A fitted model's guesses (not calculations)

ML-RPBE run on CoMo6Pd (P63/mcm), (11-21) surface finished: energy of oxygen adsorption with the revised Perdew–Burke–Ernzerhof (RPBE) functional = -1.6 eV
ML-RPBE run on Ti36FeTe35 (P-6m2, no. 187), (0001) surface plane finished: energy of hydrogen adsorption with the revised Perdew–Burke–Ernzerhof (RPBE) functional = -0.8 eV
ML-RPBE run on La5B3TePd5Pb3 (P6_3/mcm, no. 193), (0001) surface plane finished: E_ads of CH3 (RPBE) = 0.5 eV
ML-RPBE run on NiCoSi (Pnma, no. 62), (013) surface plane finished: energy of hydrogen adsorption with the revised Perdew–Burke–Ernzerhof (RPBE) functional = -0.5 eV